Machine-learning estimates, not calculations

compound	method	remark	ideal work of separation (W_sep) [J/m²]
Pm-3m TmAu(100)/I4/mmm barium orthoplumbate (110) interface	estimated r2SCAN+rVV10	this method failed a lab check: work of separation	3.25
Pm-3m AuZn(110)/P-6m2 indium monoselenide (0001) interface	estimated r2SCAN+rVV10	this method failed a lab check: work of separation	0.41